Machine-learning estimates, not calculations

compound  space group  system  theory  binding energy of the pair in charge state -1 [eV]
monoclinic ZrO2  P21/c  interstitial Cl beside Nb replacing a Zr atom  ML-predicted HSE06  0.37